Estimated by a model fitted to DFT

P3121 BiPO4(0001) on Fm-3m PbF2(111) / ML-predicted r2SCAN+rVV10 / work of separation: 0.77 J/m²
ThGe(100) on top of ThS$_{2}$(001) / ML-predicted r2SCAN+rVV10 (remark: this method failed a lab check: work of separation) / work of separation: 1.18 J/m²